Machine-learning estimates, not calculations

With ML-predicted HSE06, we obtain for the Li_i–Zn_Si pair in 4H-SiC a binding energy Eb (Zn_Si⁻ + Li_i⁺ → (Zn_Si–Li_i)⁰, energy cost of separating the pair) of 1.11 eV.
With estimated HSE06, we obtain for the Se_O–C_O pair in β-Ga2O3 in C2/m, monoclinic a binding energy Eb (C_O⁴⁺ + Se_O⁰ → (C_O–Se_O)⁴⁺, energy cost of separating the pair) of -0.12 eV.
Calculations on the Va_N–S_N pair in GaN with estimated HSE06 yield a binding energy Eb (S_N⁺ + Va_N⁺ → (S_N–Va_N)²⁺, energy cost of separating the pair) of -0.25 eV.
With ML-HSE06, we obtain for Li on In's site next to Na on In's site in bixbyite In2O3 in Ia-3 a binding energy Eb (Li_In⁰ + Na_In⁰ → (Li_In–Na_In)⁰, energy cost of separating the pair) of 1.82 eV.
With estimated HSE06, we obtain for the Mg_Hf–Be_Hf pair in monoclinic HfO2 in P21/c, monoclinic a binding energy Eb (Be_Hf⁻ + Mg_Hf⁰ → (Be_Hf–Mg_Hf)⁻, energy cost of separating the pair) of 1.45 eV.
Calculations on the N_O–Be_Hf pair in ZrHfO4 in Pc, monoclinic (ordered arrangement of the alloy atoms) with ML-predicted HSE06 yield a binding energy Eb (Be_Hf²⁻ + N_O⁺ → (Be_Hf–N_O)⁻, energy cost of separating the pair) of 1.23 eV.
With ML-estimated HSE06, we obtain for the Ni_i–N_O pair in α-Al2O3 a binding energy Eb (N_O⁻ + Ni_i⁰ → (N_O–Ni_i)⁻, energy cost of separating the pair) of 0.43 eV.
Calculations on the Cu_i–Ti_Si pair in Si with ML-HSE06 yield a binding energy Eb (neutral pair from neutral constituents, energy cost of separating the pair) of 0.29 eV.
Calculations on the Y_Si–Fe_Si pair in alpha-quartz SiO2 with ML-predicted HSE06 yield a binding energy Eb (neutral pair from neutral constituents, energy cost of separating the pair) of 1.04 eV.
With surrogate HSE06, we obtain for the Re_Mo–Mn_Mo pair in 2H-MoS2 in P63/mmc, hexagonal a binding energy Eb (Mn_Mo⁰ + Re_Mo⁺ → (Mn_Mo–Re_Mo)⁺, energy cost of separating the pair) of -0.02 eV.
Calculations on the Va_N–Zr_B pair in BN in F-43m, cubic with surrogate HSE06 yield a binding energy Eb (Zr_B⁰ + Va_N⁻ → (Zr_B–Va_N)⁻, energy cost of separating the pair) of 5.8 eV.
Calculations on Mg on Sn's site next to Y on Sn's site in α-SnO in P4/nmm with ML-predicted HSE06 yield a binding energy Eb (EF = Ev + Eg/2, energy cost of separating the pair) of 0.27 eV.
Calculations on the Va_Zr–Y_Zr pair in monoclinic ZrO2 with surrogate HSE06 yield a binding energy Eb (Fermi level at the host's own trapped hole's level, energy cost of separating the pair) of -0.1 eV.
With surrogate HSE06, we obtain for the F_i–Sn_Ge pair in Ge a binding energy Eb (Sn_Ge⁰ + F_i⁻ → (Sn_Ge–F_i)⁻, energy cost of separating the pair) of -0.01 eV.
Calculations on Nb on Si's site next to interstitial Fe in zinc-blende SiGe in F-43m (an ordered alloy) with ML-predicted HSE06 yield a binding energy Eb (Nb_Si⁻ + Fe_i⁰ → (Nb_Si–Fe_i)⁻, energy cost of separating the pair) of 0.41 eV.
Calculations on the Re_Al–In_Al pair in AlN with surrogate HSE06 yield a binding energy Eb (In_Al⁰ + Re_Al²⁺ → (In_Al–Re_Al)²⁺, energy cost of separating the pair) of 0.01 eV.
Calculations on the Va_Si–Nb_Si pair in beta-Si3N4 with surrogate HSE06 yield a binding energy Eb (Nb_Si⁺ + Va_Si³⁻ → (Nb_Si–Va_Si)²⁻, energy cost of separating the pair) of 2.99 eV.
With estimated HSE06, we obtain for the Hf_In–Al_In pair in InP a binding energy Eb (EF = Ev + Eg/2, energy cost of separating the pair) of -0.03 eV.
With estimated HSE06, we obtain for Fe on Sn's site next to N on O's site in rutile SnO2 in P42/mnm a binding energy Eb (Fe_Sn⁰ + N_O⁰ → (Fe_Sn–N_O)⁰, energy cost of separating the pair) of 0.18 eV.
With ML-HSE06, we obtain for the Nb_W–Ca_W pair in 2H-WSe2 a binding energy Eb (n-type limit, EF = Ec, energy cost of separating the pair) of -1.25 eV.
Calculations on the Na_Zn–La_Zn pair in ZnO with surrogate HSE06 yield a binding energy Eb (La_Zn⁺ + Na_Zn⁻ → (La_Zn–Na_Zn)⁰, energy cost of separating the pair) of 0.49 eV.
With estimated HSE06, we obtain for As on Ga's site next to interstitial Mn in zinc-blende GaAs in F-43m a binding energy Eb (As_Ga⁺ + Mn_i⁰ → (As_Ga–Mn_i)⁺, energy cost of separating the pair) of 0.91 eV.
Calculations on Ca on Ga's site next to Zr on In's site in InGaZnO4 in P2/m (an ordered alloy) with ML-estimated HSE06 yield a binding energy Eb (p-type limit, EF = Ev, energy cost of separating the pair) of 0.01 eV.
With estimated HSE06, we obtain for the Ca_Al–Ba_Al pair in rhombohedral perovskite AlLaO3 a binding energy Eb (Ba_Al⁺ + Ca_Al⁺ → (Ba_Al–Ca_Al)²⁺, energy cost of separating the pair) of 0.61 eV.